Machine-learning estimates, not calculations

Q: What does ML-predicted HSE06 give for a N_i interstitial beside an extra, interstitial N atom in monoclinic HfO2 (remark: shallow levels aren't counted)?
A: The -4/-6 thermodynamic level below the CBM is 1.42 eV.